Output of a DFT surrogate for materials that may not exist.

ML-r2SCAN+rVV10 with HSE06 band edges run on P-3m1 La2O3(0001) on I4/mmm Sr2TiO4(001) finished: conduction-band offset (La2O3 minus Sr2TiO4) = 1.64 eV
ML-r2SCAN+rVV10 with HSE06 band edges run on P42/mnm TiO2(110) on Pmc21 AlInN2(010) [wurtzite (10-10)] finished: conduction-band offset (TiO2 minus AlInN2) = -0.35 eV
ML-r2SCAN+rVV10 with HSE06 band edges run on AlSb (100) on Ge2As2Te5 (0001) finished: conduction-band offset (AlSb minus Ge2As2Te5) = 1.29 eV
ML-r2SCAN+rVV10 with HSE06 band edges run on SiSe2 (100) on Nb2O5 (100) finished: conduction-band offset (SiSe2 minus Nb2O5) = 0.78 eV
ML-r2SCAN+rVV10 with HSE06 band edges run on MgF2 (110) on rhombohedral BaTiO3 (11-20) finished: conduction-band offset (MgF2 minus BaTiO3) = 2.96 eV
ML-r2SCAN+rVV10 with HSE06 band edges run on NdN (100) on GeS (001) (remark: 4f levels left out) finished: conduction-band offset (NdN minus GeS) = -1.40 eV
ML-r2SCAN+rVV10 with HSE06 band edges run on SiGe (110) on Ba2ZnN2 (001) finished: conduction-band offset (SiGe minus Ba2ZnN2) = -0.16 eV
ML-r2SCAN+rVV10 with HSE06 band edges run on Ca3WO6 (10-1) on K2SO4 (001) finished: conduction-band offset (Ca3WO6 minus K2SO4) = -1.86 eV
ML-r2SCAN+rVV10 with HSE06 band edges run on P-31m SrSb2O6(10-12) on Cm ScAl3N4(010) [wurtzite (11-20)] finished: conduction-band offset (SrSb2O6 minus ScAl3N4) = -2.19 eV
ML-r2SCAN+rVV10 with HSE06 band edges run on FeSe2 (001) on HfSiO4 (100) finished: conduction-band offset (FeSe2 minus HfSiO4) = -1.85 eV
ML-r2SCAN+rVV10 with HSE06 band edges run on MgO2H2 (0001) on BaS (100) finished: conduction-band offset (MgO2H2 minus BaS) = 1.60 eV
ML-r2SCAN+rVV10 with HSE06 band edges run on ZnGa2Se4 (001) on tetragonal PbTiO3 (100) finished: conduction-band offset (ZnGa2Se4 minus PbTiO3) = 0.47 eV
ML-r2SCAN+rVV10 with HSE06 band edges run on K2SO4 (001) on AlN (11-20) finished: conduction-band offset (K2SO4 minus AlN) = -0.44 eV
ML-r2SCAN+rVV10 with HSE06 band edges run on LiF (100) on PbTi3O7 (001) finished: conduction-band offset (LiF minus PbTi3O7) = 5.20 eV
ML-r2SCAN+rVV10 with HSE06 band edges run on I-42d CuPN2(101) on I4/mmm Ba2ZnN2(001) finished: conduction-band offset (CuPN2 minus Ba2ZnN2) = 0.92 eV
ML-r2SCAN+rVV10 with HSE06 band edges run on InGaSb2 (100) [zincblende (110)] on La2SiO5 (010) finished: conduction-band offset (InGaSb2 minus La2SiO5) = -2.70 eV